# Approximate values from a learned model

(10-14) ZrHfN2 surface (R-3m, #166) | an ML model of the study of adsorption in HSE06 (starting from r2SCAN's structures) | H adsorption energy (HSE06) -0.40 eV
V2O5(001)/CuPd(110) interface | ML-r2SCAN+rVV10 (remark: this method failed a lab check) | work of separation (WoS) 0.88 J m⁻²
LaY5As6 (C2/m, #12) | ML-r2SCAN | heat of formation -1.82 eV/atom
amorphous 28.6In2O3–37.1SnO2–14.3Ga2O3–20ZnO (mol%) | ML-r2SCAN+rVV10 (remark: a learned potential made the glass) | mass per unit volume 6.40 g/cc
Y6Bi2SbSe3 (C2/m, #12) | ML-r2SCAN+rVV10 | elastic shear modulus 42.4 GPa
InGaAs (In fraction 0.4375)/AlGaAs (Al fraction 0.9375) interface on a (110) GaAs substrate | ML-HSE06 + SOC (remark: this method failed a lab check) | valence-band offset (first layer minus the second layer) 0.73 eV
LaH2(110) [Fm-3m] on a PtF4(010) [Fdd2] substrate | ML-r2SCAN+rVV10 with HSE06 band edges (remark: this method failed a lab check) | n-type barrier height 1.07 eV
Sc contact to 3C-SiC(100) | ML-r2SCAN with HSE06 band edges (remark: this method failed a lab check) | n-type barrier height 0.23 eV